Formula  Space group  Functional  Onset of direct absorption at 1 per μm [eV]
H11C10BrCl  P2_1/c, no. 14  ML-r²SCAN+rVV10 shifted to the HSE06 gap  4.21
YInCsBr6  C2, no. 5  ML-r²SCAN+rVV10 shifted to the HSE06 gap  2.06
RuGaBa2O6  Fm-3m, no. 225  ML-r²SCAN shifted to the HSE06 gap  2.56
Rb2NbTeCl5  I4mm  ML-r²SCAN+rVV10 shifted to the HSE06 gap  2.02
CrGaAlO6  P4_2nm, no. 102  ML-r²SCAN shifted to the HSE06 gap  1.65
Ce2Cs2PoS3  P3m1, no. 156  ML-r²SCAN+rVV10 shifted to the HSE06 gap  2.29
Mo2U4Na3RbO20  P-1, no. 2  ML-r²SCAN shifted to the HSE06 gap  3.91
GaHfTaO6  P42nm  ML-r²SCAN shifted to the HSE06 gap  5.15
Ga6H3N5  P21/c  ML-r²SCAN+rVV10 shifted to the HSE06 gap  3.21
Rb2BiIO6  Fm-3m  ML-r²SCAN shifted to the HSE06 gap  3.49
CrSr2F6  P4/mbm, no. 127  ML-r²SCAN+U shifted to the HSE06 gap  5.97
WSc2Ba3O9  P-3m1, no. 164  ML-r²SCAN shifted to the HSE06 gap  4.16
Bi3LiO4I2  I-4m2, no. 119  ML-r²SCAN shifted to the HSE06 gap  3.04
Sn2CrCaF8  P-1, no. 2  ML-r²SCAN+U+rVV10 shifted to the HSE06 gap  3.83
RbGeBr3  P6_3/mmc, no. 194  ML-r²SCAN+U+rVV10 shifted to the HSE06 gap  2.28
InGaLi2S4  I-4, no. 82  ML-r²SCAN shifted to the HSE06 gap  3.74
In2S5  C2/m, no. 12  ML-r²SCAN+rVV10 shifted to the HSE06 gap  2.29
LiRb2AsI6  Fm-3m, no. 225  ML-r²SCAN+rVV10 shifted to the HSE06 gap  2.54
CsK3Br4  Cmmm  ML-r²SCAN+rVV10 shifted to the HSE06 gap  5.63
NiPrKS3  Cmcm, no. 63  ML-r²SCAN shifted to the HSE06 gap  2.25
InAgLa2Te5  Cmc2_1, no. 36  ML-r²SCAN shifted to the HSE06 gap  1.24
SrRaSb8O18  P2_1, no. 4  ML-r²SCAN+U shifted to the HSE06 gap  3.94
Cs3Ho2H11S6O14  P21/c  ML-r²SCAN shifted to the HSE06 gap  5.72
HfBi2BaO6  R3, no. 146  ML-r²SCAN shifted to the HSE06 gap with spin–orbit coupling  3.49